Estimates, from a fitted model

# ML-estimated formation enthalpy per atom [eV/at.]; ML-estimated average atomic volume [Å³]; ML-estimated thermal conductivity [W/(cm K)]; ML-estimated highest phonon frequency [cm-1]; ML-estimated Debye temperature Θ_D [K]
RhIBr3Cl = -0.43 30.3 0.0084 320 130
FeNa₉As₃S₁₀ = -0.96 22.4 0.0100 400 250
Cs₂KEuH₆ (cesium potassium europium hydride) = -0.42 22.0 0.0182 1100 190
Y₅C₃ (yttrium carbide) = -0.51 21.3 0.076 470 310
OsCl₄ (osmium chloride) = -0.57 24.5 0.0261 450 150
ScIr3 = -0.62 15.01 0.379 240 320
Mg-In compound Mg₈In₂₁ = -0.11 24.4 0.72 170 180
PtRb₃Br₆Cl = -1.33 32.9 0.00448 260 130